formula, theory, remark, work of separation [J/m²]
"lithium fluoride (100)/potassium chloride (100) stack, fit 2", ML-r2SCAN+rVV10, this method failed a lab check, 0.18
CaPdF6(10-11)/silicon(111) stack, ML-r2SCAN+rVV10, this method failed a lab check, 3.99
"Fm-3m Co(111) on R-3m Ba3V2O8(0001), fit 2", ML-r2SCAN+rVV10, this method failed a lab check, 0.54
AlInN2(010) [wurtzite (10-10)]/silver sulfate (001) stack, ML-r2SCAN+rVV10, this method failed a lab check, 1.41
"Sb2AsS2(20-1)/silicon(110) stack, fit 2", ML-r2SCAN+rVV10, this method failed a lab check, 1.01
Pm-3m ScAl3(100) on F-43m InP(110), ML-r2SCAN+rVV10, this method failed a lab check, 1.43
Cmcm HfGe2(010) on R3m RbIO3(11-20), ML-r2SCAN+rVV10, this method failed a lab check, 2.34
I-42m Cu2ZnGeSe4(101) on C2/c GdNbO4(010), ML-r2SCAN+rVV10, this method failed a lab check, 0.51
chromium tetraboride (100)/CaMg2Sb2(0001) stack, ML-r2SCAN+rVV10, this method failed a lab check, 2.43
HgCdTe2(100) [zincblende (110)]/MgB9N(0001) stack, ML-r2SCAN+rVV10, this method failed a lab check, 1.28
P4/mmm MnAl(001) on P63/mmc WSe2(0001), ML-r2SCAN+rVV10, this method failed a lab check, 0.93
AlGaAs2(100) [zincblende (110)]/TaVO5(100) stack, ML-r2SCAN+rVV10, this method failed a lab check, 0.73